# A fitted model's guesses for known or invented materials (not calculations)

- LaPr6Tl10Si3Ni (space group Cmmm, #65): ML-r²SCAN ΔHf -0.50 eV per atom
- CaSnN2 (space group I41/amd, #141): ML-r2SCAN+rVV10 ΔHf -0.58 eV per atom